Surrogate-model predictions

ML-estimated r2SCAN+rVV10 predicts that tetragonal FeNi (101) deposited on tetragonal Mn2Au (001) has an interfacial work of separation of 3.6 J/m².